Calculated results with some random noise added

[approximate HSE06] quartz (SiO2) in P3221, C on Si's site next to interstitial H: neutral binding energy = 1.71 eV
[approximate HSE06] monoclinic HfO2, oxygen vacancy beside substitutional nitrogen on the oxygen sublattice (remark: the host may rearrange around N_O–v_O(+5); the host may rearrange around N_O(+3)): binding energy (positive if they attract) (N_O(+3) + v_O(+2) → N_O–v_O(+5)) = -0.68 eV
[approximate r2SCAN] AlN in P63mc, ruthenium migration by the interstitial mechanism, wurtzite, charge +2: activation energy for migration (within the (0 0 1) plane) = 3.55 eV
[approximate HSE06] HfZrO4 in Pc, complex of the oxygen vacancy and a vacant oxygen site, an ordered alloy: energy lowering upon pairing, v_O(-1) + v_O(-1) → v_O–v_O(-2) = -0.28 eV
[approximate HSE06] wurtzite GaN in P63mc, vacant Ga site beside Cd at a Ga site (remark: Cd_Ga–v_Ga can rearrange into a lower defect): association energy for Cd_Ga(-1) + v_Ga(-1) → Cd_Ga–v_Ga(-2) = -0.9 eV
[approximate HSE06] sapphire (Al2O3), 1NN complex of substitutional Ga on the Al site with the N_O substitutional defect: location of ε(0/-1) above the valence band edge = 2.76 eV
[approximate HSE06] β-Ga2O3, first-neighbour pair formed by a single C atom replacing O and substitutional Mg on the Ga site: binding energy (positive if they attract) (C_O(0) + Mg_Ga(-1) → C_O–Mg_Ga(-1)) = -1.19 eV